GaSbO4 [Pna21], (110) surface; ML-r2SCAN+rVV10; ionization energy: 7.76 eV
ordered BeHg₀.₅Cd₀.₅S₂ [I-42m]; ML-DFT (r2SCAN) (remark: without LO-TO splitting); ω_max(Γ): 522 cm⁻¹
ordered Mg₀.₅Hg₀.₂₅Zn₀.₂₅S [I-42m], lanthanum replacing mercury; ML-hybrid DFT (HSE06) (remark: further charges may be stable); ε(0/+) − Ev: 2.78 eV
Ni, Zn at infinite dilution; ML-DFT (r2SCAN); solution energy E_sol (elemental solute reference): -0.38 eV
Tl₃InSe₄ [I-42m], neutral indium monovacancy, In-rich; ML-r2SCAN+rVV10; E_f: 3.23 eV
CaMg₂As₂(10-11)/WTe₂(001); ML-r2SCAN+rVV10 (remark: this method failed a lab check); ideal work of separation: 0.39 J m⁻²
film of V₂GaC(0001) on hexagonal MoTe₂(0001); ML-r2SCAN+rVV10 with HSE06 band edges (remark: this method failed a lab check); electron injection barrier: 0.39 eV
RhTe₂/single-layer PbI₂ junction; ML-r2SCAN+rVV10 with HSE06 band edges (remark: this method failed a lab check); electron injection barrier: 0.78 eV
Zr2Al2InSb [I-42d]; ML-DFT (r2SCAN) (remark: without LO-TO splitting); ω_max(Γ): 320 cm⁻¹
Ac₁₂H₈GeN₂O₃S₂ [P-1]; ML-hybrid DFT (HSE06); estimated band gap: 0.00 eV
RuAl(110)–Pd₂Si(11−21) interface; ML-r2SCAN+rVV10 (remark: this method failed a lab check); ideal work of separation: 3.56 J m⁻²
TiAl(101)–MgTiO₃(10−14) interface; ML-r2SCAN+rVV10 with HSE06 band edges; electron injection barrier: 0.79 eV
amorphous (HfO₂)₀.₆₀₄(La₂O₃)₀.₁₈₃(SiO₂)₀.₂₁₃; ML-r2SCAN+rVV10 (remark: a learned potential made the glass); E-modulus: 105 GPa
TaVO₅ [Pnma], (011) facet, from the bulk band edges; ML-hybrid DFT (HSE06); ionization energy: 10.26 eV
CsAuPaS₃ [Cmcm]; ML-r2SCAN+rVV10; electron band mass: 6.6 mₑ
interface of Ga₀.₅In₀.₅P with GaAs₀.₅₆₂₅P₀.₂₅Sb₀.₁₈₇₅, (001) orientation, at the in-plane lattice constant of In₀.₁₂₅Ga₀.₈₇₅As; ML-HSE06+SOC (remark: this method failed a lab check); Ev(In₀.₅Ga₀.₅P) - Ev(GaAs₀.₅₆₂₅P₀.₂₅Sb₀.₁₈₇₅): -0.58 eV
TiTa₅Mn₄ [P4/mmm]; ML-DFT (r2SCAN); bulk modulus B: 227 GPa
Ba₅Sr [Cmmm]; ML-DFT (r2SCAN); shear modulus of elasticity: 5.5 GPa
MgO, magnesium monovacancy; ML-hybrid DFT (HSE06) (remark: further charges may be stable); ε(−/0) − Ev: 0.78 eV
CsSc₃O₅ [P-6m2], (0001) facet, from the bulk band edges; ML-DFT (r2SCAN); ionization energy: 2.01 eV
ScCeZn4 [Immm]; ML-DFT (r2SCAN); bulk modulus B: 71 GPa
CaRu₂B₂ [I4/mmm], (102) facet; ML-DFT (r2SCAN); r2SCAN-calculated adsorption energy E_ads for NH₃: -1.26 eV
C₁₇H₁₀ClNO₃ [P-1]; ML-r2SCAN+rVV10; hole effective mass mp*: 8.0 mₑ
K₂CuP₄O₁₂ [Cc], (010) facet, from the bulk band edges; ML-DFT (r2SCAN); ionization energy: 7.51 eV